# Surrogate-model predictions (not simulated directly)

ML-DFT (r2SCAN) run on ScZrMnCo3 (R3m), (11-23) surface finished: E_vac − EF = 3.7 eV